RuPd2F8 (space group C2/m)
functional: ML-r2SCAN+rVV10
formation energy per atom including spin-orbit coupling: -1.68 eV per atom

Hf3Rh12In (space group P4/mmm)
functional: ML-r²SCAN
min. plasma freq.: 3.88 eV

Ag$_{6}$Cu$_{5}$Hf (space group Cmmm)
functional: ML-r²SCAN
imaginary part of the dielectric constant due to interband transitions at 3 eV: 9.8

In$_{6}$Ni$_{4}$Pt$_{6}$Sr (space group I4/mmm)
functional: ML-r²SCAN
best-axis ρλ: 15.1 ×10⁻¹⁶ Ω m²

Tm7P3S6 (space group P-31m)
functional: ML-r²SCAN
Debye temp.: 304 K

BaS$_{2}$Sn (space group P2$_{1}$/c)
functional: ML-r2SCAN+rVV10
elastic modulus c$_{11}$: 58 GPa

Mg$_{2}$N$_{2}$Zn(110) surface (space group I4/mmm), from the bulk band edges
functional: ML-HSE06
electron affinity: 3.31 eV

Al$_{3}$C$_{3}$Ca$_{11}$Cl$_{10}$N$_{7}$Sr$_{6}$ (space group Fdd2)
functional: ML-r2SCAN shifted to the HSE06 gap
long-wavelength index of refraction: 2.07

RuTi$_{3}$Zr$_{4}$ (space group P4$_{2}$/mnm)
functional: ML-r²SCAN
lowest plasmon energy: 12.4 eV

Ga$_{9}$Ir$_{2}$Y (space group P6/mmm)
functional: ML-r²SCAN
absorption cross section per unit volume of a small sphere in water from 700 to 1350 nm: 2.75 μm²/μm³

BaBi6O12 (space group P4/n)
functional: ML-r²SCAN
density of states at the Fermi energy: 0.316 per eV per atom

Ba6SrO7 (space group R-3)
functional: ML-r²SCAN
cohesive energy (E$_{coh}$): 5.22 eV per atom

Hf$_{23}$N$_{32}$Zr$_{6}$ (space group P31m)
functional: ML-r²SCAN
density: 11.5 g/cm^3

AuInTe$_{2}$ (space group I-42m), 300 K
functional: ML-r2SCAN+rVV10
median heat-carrier lifetime: 19.6 ps

CdO$_{6}$PbS$_{2}$ (space group Cmc2$_{1}$)
functional: ML-r2SCAN+U and HSE06
abs(d$_{h}$): 6.19 pC/N

PuAl4 (space group Imma)
functional: ML-r²SCAN
density of states at the Fermi level with spin-orbit coupling: 0.620 per eV per atom

In$_{24}$S$_{48}$SbSc$_{7}$ (space group R3)
functional: ML-r2SCAN shifted to the HSE06 gap
birefringence value (Δn) at λ = 589 nm: 0.046

C$_{8}$H$_{8}$FPO (space group Cc)
functional: ML-r²SCAN
r2SCAN E$_{g}$ w/o SOC: 4.09 eV

CaO$_{4}$Sm$_{2}$ (space group Pnma)
functional: ML-r2SCAN shifted to the HSE06 gap
E$_{onset}$ (direct absorption, α = 1/μm): 5.32 eV

ordered Na$_{2.25}$Li$_{0.75}$TlF$_{4}$ (space group Amm2)
functional: ML-r2SCAN shifted to the HSE06 gap
photovoltaic efficiency limit of a 0.5 μm film from direct optical transitions: 0.0 %

La$_{2}$BiO$_{2}$(103) (I4/mmm) on LaPd$_{3}$(111) (Pm-3m)
functional: ML-r2SCAN+rVV10
V$_{CPD}$: -0.03 eV

Bi$_{2}$LaRh$_{2}$Ta (space group P3)
functional: ML-r2SCAN shifted to the HSE06 gap
photovoltaic efficiency limit of a 0.5 μm film from direct optical transitions: 22.4 %

AlFe$_{3}$TiZr (space group R3m)
functional: ML-r²SCAN
density of states at the Fermi energy: 0.553 per eV per atom

GeHf$_{2}$S$_{8}$Sr (space group P2$_{1}$/c), 300 K
functional: ML-r2SCAN+rVV10
mode-heat-capacity-weighted average anharmonic linewidth as a percentage of frequency: 2.43